Estimated by a model fitted to DFT

{"compound": "TaN(10-11) (P-62m) with a LuRh2(110) overlayer", "method": "estimated r2SCAN+rVV10", "separation work [J m⁻²]": 3.56}
{"compound": "Hf(0001)/B-terminated AlB2(0001) (aluminium diboride type)", "method": "estimated r2SCAN+rVV10", "remark": "this method has passed no lab check, and failed one on pairs that react", "ideal work of separation (W_sep) [J m⁻²]": 5.33}
{"compound": "Fm-3m HfC(100) on Pm-3m LaMg(110)", "method": "estimated r2SCAN+rVV10", "separation work [J m⁻²]": 2.2}
{"compound": "Ba2PdF6(100) with a ScPt3(100) overlayer", "method": "estimated r2SCAN+rVV10", "remark": "this method failed a lab check: work of separation", "separation work [J m⁻²]": 1.55}
{"compound": "BaSiF6(11-20) with a Tm(0001) overlayer", "method": "estimated r2SCAN+rVV10", "remark": "this method failed a lab check: work of separation", "separation work [J m⁻²]": 1.17}
{"compound": "NiS(11-20) with a PdGa(110) overlayer", "method": "estimated r2SCAN+rVV10", "separation work [J m⁻²]": 1.47}
{"compound": "ZnAs(100) with a Pb(100) overlayer", "method": "estimated r2SCAN+rVV10", "remark": "this method failed a lab check: work of separation", "separation work [J m⁻²]": 0.64}
{"compound": "InGaAs2(001) [zincblende (100)] with a BaMoO3(110) overlayer", "method": "estimated r2SCAN+rVV10", "remark": "this method failed a lab check: work of separation", "separation work [J m⁻²]": 0.83}